Approximate values from a learned model for materials that may not exist (not simulated directly):

We ran ML-r2SCAN meta-GGA on Ni₂Mg₃Y (Cmmm, #65) and found that its mean interband ε″ (800–2500 nm) is 38.4.

When Zn₁₄TaSb (Fd3̄m, #227) is calculated with ML-r2SCAN meta-GGA, the mean interband ε″ (800–2500 nm) is 61.7.

We ran ML-r2SCAN meta-GGA on Zn₂Pt₃V₂ (Pbam, #55) and found that its mean interband ε″ (800–2500 nm) is 46.1.

When WP₄ (C2/c, #15) is calculated with ML-r2SCAN meta-GGA, the mean interband ε″ (800–2500 nm) is 10.3.

When In₅RhNd (P4/mmm, #123) is calculated with ML-r2SCAN meta-GGA, the mean interband ε″ (800–2500 nm) is 28.4.

We ran ML-r2SCAN meta-GGA on Al₁₃Co₄ (C2/m, #12) and found that its mean interband ε″ (800–2500 nm) is 30.1.

When TiNi4Ga3 (R-3m) is calculated with ML-r2SCAN meta-GGA, the mean interband ε″ (800–2500 nm) is 28.1.

When La₄PTePo₂ (Imma, #74) is calculated with ML-r²SCAN+rVV10, the mean interband ε″ (800–2500 nm) is 9.8.

We ran ML-r2SCAN meta-GGA on IrRh₅V₄ (P1̄, #2) and found that its mean interband ε″ (800–2500 nm) is 66.7.

We ran ML-r²SCAN+rVV10 on La6Ge3SeS2 (C2/m) and found that its mean interband ε″ (800–2500 nm) is 14.8.

We ran ML-r2SCAN meta-GGA on GaPt₆Sb (P4/mmm, #123) and found that its mean interband ε″ (800–2500 nm) is 21.5.

We ran ML-r2SCAN meta-GGA on AgNiSrSi₂ (I4̄m2, #119) and found that its mean interband ε″ (800–2500 nm) is 19.4.

We ran ML-r2SCAN meta-GGA on Ba₂H₂Pt₅Au₁₅ (P6₃/mmc, #194) and found that its mean interband ε″ (800–2500 nm) is 33.6.

When Co₂HfP₂ (P3̄, #147) is calculated with ML-r2SCAN meta-GGA, the mean interband ε″ (800–2500 nm) is 31.7.

We ran ML-r2SCAN meta-GGA on In₄Pd₂Ir (I4/mmm, #139) and found that its mean interband ε″ (800–2500 nm) is 17.7.

We ran ML-r2SCAN meta-GGA on NbTiZr (Imma, #74) and found that its mean interband ε″ (800–2500 nm) is 48.9.

When Au₁₁Pd₂Ag₁₂Al₃Ba₆ (Pmm2, #25) is calculated with ML-r2SCAN meta-GGA, the mean interband ε″ (800–2500 nm) is 36.7.

We ran ML-r2SCAN meta-GGA on Hf2Ti2VGaIr (I222) and found that its mean interband ε″ (800–2500 nm) is 41.9.

We ran ML-r2SCAN meta-GGA on Ir₂Sc₆La₂O₁₇ (Fd3̄m, #227) and found that its mean interband ε″ (800–2500 nm) is 2.3.

We ran ML-r2SCAN meta-GGA on FeCuAl4 (Pmmn) and found that its mean interband ε″ (800–2500 nm) is 28.6.

We ran ML-r2SCAN meta-GGA on NiZr₆As₂ (P6̄2m, #189) and found that its mean interband ε″ (800–2500 nm) is 34.8.

When ordered La₂BiS₀.₅Se₀.₅ (P2/m, #10) is calculated with ML-r²SCAN+rVV10, the mean interband ε″ (800–2500 nm) is 7.0.

We ran ML-r2SCAN meta-GGA on Cu₅Ni (Cm, #8) and found that its mean interband ε″ (800–2500 nm) is 28.0.

We ran ML-r2SCAN meta-GGA on La2Pd3InAs4 (P-4m2) and found that its mean interband ε″ (800–2500 nm) is 27.4.